Crystal  Space group  Case  Method  Result
Ga6Co2P2IrPd  P3m1, trigonal  -  ML-r2SCAN meta-GGA  highest plasma frequency 5.06 eV
Al2ScSn  Pmmn  -  ML-r2SCAN meta-GGA  predicted band gap with spin-orbit coupling 0.00 eV
Sr16TeW7O40  C2/m, monoclinic  -  ML-r2SCAN meta-GGA  electron Frohlich coupling 5.4
Na2RhF6  P-3m1  -  ML-r2SCAN and HSE06  highest polar longitudinal frequency 653 cm-1
SrNiSb2PdRh  R3m, rhombohedral  -  ML-r2SCAN meta-GGA  interband ε2 (1.25 eV) 16.8
YAlP2S6  C2  -  ML-r2SCAN+rVV10 and r2SCAN  strongest infrared line 513 cm-1
CdFr2Cl2F2  I4/mmm, tetragonal  at T = 300 K  ML-r2SCAN+rVV10  median free path (heat carriers) 17.9 nm
FeBrCl  Cmc21  -  ML-r2SCAN+U+rVV10 shifted to the HSE06 gap  predicted onset above band gap 0.268 eV
SnGe3O6  R3  -  ML-r2SCAN meta-GGA  largest shear thickness coupling k2 8.2 %
In2Al3Ca6N9  P63/m, hexagonal  -  ML-r2SCAN meta-GGA  vibrational free energy (50 K) 65.1 meV/atom
Mg2BaSi2O7  Pmn21, orthorhombic  -  ML-r2SCAN meta-GGA  largest clamped film e31f 0.48 C/m²
Y3Lu13O24  C2  -  ML-r2SCAN and HSE06  size of hydrostatic d 0.09 pC/N